Ca2SnSe4 in Pbam, at 300 K by ML-r2SCAN+rVV10 → isotopically pure lattice thermal conductivity 2.25 W/(m·K)
Y4SnSiSe2 in Imma by ML-r2SCAN+rVV10 → ω_p 2.09 eV
As3PO4F4 in Cc by ML-r2SCAN → static k value 5.21
magnesium cadmium arsenide (MgCdAs4) in P2_1/c by ML-r2SCAN+U and HSE06 → static k value 11.8
intermetallic Al7Co3Ni7Rh15 in P3 by ML-r2SCAN → predicted band gap 0.00 eV
intermetallic MnZrVOs3 in P4mm by ML-r2SCAN → E_f -0.34 eV/atom
NbBr2 in C2/m, neutral Nb vacancy, Nb-rich by ML-r2SCAN+rVV10 → E_f 1.63 eV
Li4O(O2) in Pm by ML-HSE06 → high-frequency dielectric constant ε_∞ 2.72
Al2O3–Pb3Co interface, interfacial oxygen 2 nm⁻² by ML-r2SCAN (remark: a learned potential made the glass; this method failed a lab check) → effective work function 4.44 eV
Al6Fe3Ir4Pt2Au in R-3m by ML-r2SCAN → predicted band gap 0.00 eV
Sr2SnO4 (strontium orthostannate) in P4_2/ncm by ML-HSE06 → predicted band gap 4.58 eV
GaAs in P63mc, (10-10) surface, from the bulk band edges by ML-HSE06 → E_vac − E_VBM 5.18 eV
intermetallic HfCoNiPt in Pmmm by ML-r2SCAN → ω_p 3.28 eV
scandium zinc indium silicide (ScZn7In7Si10) in P3m1 by ML-r2SCAN → predicted band gap 0.00 eV
intermetallic Mn6Co5Rh(103) slab in Immm by ML-r2SCAN → vacuum work function 4.08 eV
strontium indium phosphide (Sr3In2P4) in Pnnm, rhodium atom occupying an indium lattice site by ML-HSE06 (remark: further charges may be stable) → acceptor level (0/-1) above E_v 0.71 eV